Machine-learning estimates, not calculations

Crystal & Space group & System & Theory & Binding energy of the complex formed via Mg_Si(-1) + Sb_C(+1) → Mg_Si–Sb_C(0) [eV] \\
\hline
4H-SiC & P63mc & Mg_Si-Sb_C complex & ML-estimated HSE06 & 1.66 \\